Machine-learning estimates, not calculations

* film of Ni<sub>3</sub>C(11-23) (R-3c) on LaRh<sub>2</sub>(100) (Fd-3m): ML-predicted r²SCAN+rVV10 interfacial work of separation 3.52 J m⁻²